These calculated values have been blurred a little, so none is exact.

This section concerns a Be vacancy neighboring an O vacancy (V$_{\mathrm{Be}}$–V$_{\mathrm{O}}$) in wurtzite beryllium monoxide, whose pairing energy (isolated defects minus complex) for V$_{\mathrm{Be}}^{-2}$ + V$_{\mathrm{O}}^{+1}$ -> (V$_{\mathrm{Be}}$–V$_{\mathrm{O}}$)$^{-1}$ in approximate PBE0 is about 2.40 eV.
The table lists the approximate HSE06 hybrid DFT pairing energy (isolated defects minus complex) for Mg$_{\mathrm{Al}}^{-1}$ + V$_{\mathrm{N}}^{+3}$ -> (Mg$_{\mathrm{Al}}$–V$_{\mathrm{N}}$)$^{+2}$ for Mg at the Al position neighboring a N vacancy (Mg$_{\mathrm{Al}}$–V$_{\mathrm{N}}$) in w-aluminium nitride as about 2.03 eV.
The short answer is that the approximate r2SCAN meta-GGA pairing energy (isolated defects minus complex) for N$_{\mathrm{O}}^{0}$ + N$_{\mathrm{O}}^{+2}$ -> (N$_{\mathrm{O}}$–N$_{\mathrm{O}}$)$^{+2}$ for N on O's site next to N on O's site in rutile GeO2 (P42/mnm) is 2.2 eV.
[approximate HSE06 hybrid DFT] The pairing energy (isolated defects minus complex) for N$_{\mathrm{O}}^{+3}$ + Sr$_{\mathrm{La}}^{-1}$ -> (N$_{\mathrm{O}}$–Sr$_{\mathrm{La}}$)$^{+2}$ for N at the O position neighboring Sr at the La position (N$_{\mathrm{O}}$–Sr$_{\mathrm{La}}$) in rhombohedral lanthanum aluminium oxide is about 0.12 eV.
For C on Ge's site next to a vacancy of Ge in diamond-cubic Ge (Fd-3m), the pairing energy (isolated defects minus complex) for E$_F$ = E$_v$ + E$_g$/2 at the approximate HSE06 hybrid DFT level of theory is about -0.09 eV.
The pairing energy (isolated defects minus complex) for Ge$_{\mathrm{La}}^{-1}$ + Ge$_{\mathrm{La}}^{+1}$ -> (Ge$_{\mathrm{La}}$–Ge$_{\mathrm{La}}$)$^{0}$ for Ge at the La position neighboring Ge at the La position (Ge$_{\mathrm{La}}$–Ge$_{\mathrm{La}}$) in hexagonal lanthanum sesquioxide (P$\bar{3}$m1, No. 164), according to approximate PBE0, is about 1.2 eV.
As for W on Hf's site next to Y on Hf's site in monoclinic HfO2 (P21/c), the pairing energy (isolated defects minus complex) for W$_{\mathrm{Hf}}^{-1}$ + Y$_{\mathrm{Hf}}^{-1}$ -> (W$_{\mathrm{Hf}}$–Y$_{\mathrm{Hf}}$)$^{-2}$ with approximate HSE06 hybrid DFT comes out at about 0.29 eV.
In this work, the pairing energy (isolated defects minus complex) for p-type limit, E$_F$ = E$_v$ for substitutional Bi neighboring substitutional S (Bi$_{\mathrm{Si}}$–S$_{\mathrm{Si}}$) in diamond cubic elemental silicon (Fd$\bar{3}$m, No. 227) at the approximate HSE06 hybrid DFT level is about -0.3 eV.
System: Al at the Zr position neighboring a H interstitial (Al$_{\mathrm{Zr}}$–H$_{\mathrm{i}}$) in hafnium zirconate (Pc, No. 7, atomically ordered alloy); functional: approximate PBE0; pairing energy (isolated defects minus complex) for Al$_{\mathrm{Zr}}^{0}$ + H$_{\mathrm{i}}^{+1}$ -> (Al$_{\mathrm{Zr}}$–H$_{\mathrm{i}}$)$^{+1}$: about -0.1 eV.
For B on Si's site next to B on Si's site in Si2N2O (Cmc21), approximate HSE06 hybrid DFT gives the pairing energy (isolated defects minus complex) for B$_{\mathrm{Si}}^{-1}$ + B$_{\mathrm{Si}}^{-1}$ -> (B$_{\mathrm{Si}}$–B$_{\mathrm{Si}}$)$^{-2}$ as about -0.69 eV.
For Hf at the Al position neighboring Zr at the Al position (Hf$_{\mathrm{Al}}$–Zr$_{\mathrm{Al}}$) in α-aluminum(III) oxide (R$\bar{3}$c, No. 167), we find the approximate r2SCAN meta-GGA pairing energy (isolated defects minus complex) for Hf$_{\mathrm{Al}}^{+1}$ + Zr$_{\mathrm{Al}}^{0}$ -> (Hf$_{\mathrm{Al}}$–Zr$_{\mathrm{Al}}$)$^{+1}$ to be 0.79 eV.
System: Ge at the Y position neighboring an Y vacancy (Ge$_{\mathrm{Y}}$–V$_{\mathrm{Y}}$) in cubic yttrium sesquioxide (remark: Ge_Y–v_Y(+2) can rearrange into a lower defect; the host may rearrange around Ge_Y–v_Y(+2); a lower state of Ge_Y–v_Y(+2) may be missing; the host may rearrange around v_Y(+1)); functional: approximate HSE06 hybrid DFT; pairing energy (isolated defects minus complex) for Ge$_{\mathrm{Y}}^{+1}$ + V$_{\mathrm{Y}}^{+1}$ -> (Ge$_{\mathrm{Y}}$–V$_{\mathrm{Y}}$)$^{+2}$: about 1.31 eV.
Question: For Ag at the Cd position neighboring Na at the Cd position (Ag$_{\mathrm{Cd}}$–Na$_{\mathrm{Cd}}$) in zinc blende cadmium(II) telluride (F$\bar{4}$3m, No. 216), what is the pairing energy (isolated defects minus complex) for Ag$_{\mathrm{Cd}}^{0}$ + Na$_{\mathrm{Cd}}^{-1}$ + h⁺ -> (Ag$_{\mathrm{Cd}}$–Na$_{\mathrm{Cd}}$)$^{0}$ in approximate HSE06 hybrid DFT? Answer: 1.3 eV.
Approximate PBE0 pairing energy (isolated defects minus complex) for B$_{\mathrm{N}}^{-1}$ + C$_{\mathrm{N}}^{-1}$ -> (B$_{\mathrm{N}}$–C$_{\mathrm{N}}$)$^{-2}$ for B on the N site neighboring C at the N position (B$_{\mathrm{N}}$–C$_{\mathrm{N}}$) in h-boron nitride: about -0.82 eV.
Question: For Hf at the Al position neighboring an O self-interstitial (Hf$_{\mathrm{Al}}$–O$_{\mathrm{i}}$) in α-aluminum(III) oxide (R$\bar{3}$c, No. 167), what is the pairing energy (isolated defects minus complex) for Hf$_{\mathrm{Al}}^{+1}$ + O$_{\mathrm{i}}^{+1}$ -> (Hf$_{\mathrm{Al}}$–O$_{\mathrm{i}}$)$^{+2}$ in approximate r2SCAN meta-GGA? Answer: about -0.1 eV.
The approximate HSE06 hybrid DFT functional places the pairing energy (isolated defects minus complex) for n-type limit, E$_F$ = E$_c$ for B on Si's site next to Sn on Si's site in alpha-quartz SiO2 (P3221) (remark: the host may rearrange around B_Si–Sn_Si(-3); B_Si–Sn_Si(-3) may not be converged) at about 0.8 eV.
For a system consisting of C at the P position neighboring Mg at the In position (C$_{\mathrm{P}}$–Mg$_{\mathrm{In}}$) in zinc blende indium monophosphide (F$\bar{4}$3m, No. 216) (remark: the host may rearrange around C_P–Mg_In(+2)), the approximate HSE06 hybrid DFT pairing energy (isolated defects minus complex) for C$_{\mathrm{P}}^{-1}$ + Mg$_{\mathrm{In}}^{-1}$ + 4 h⁺ -> (C$_{\mathrm{P}}$–Mg$_{\mathrm{In}}$)$^{+2}$ is 0.31 eV.
Note on Cl at the S position neighboring Ti at the Mo position (Cl$_{\mathrm{S}}$–Ti$_{\mathrm{Mo}}$) in molybdenite (moly disulfide) (P6$_3$/mmc, No. 194): pairing energy (isolated defects minus complex) for Cl$_{\mathrm{S}}^{+1}$ + Ti$_{\mathrm{Mo}}^{-1}$ -> (Cl$_{\mathrm{S}}$–Ti$_{\mathrm{Mo}}$)$^{0}$ with approximate r2SCAN meta-GGA is 0.64 eV.
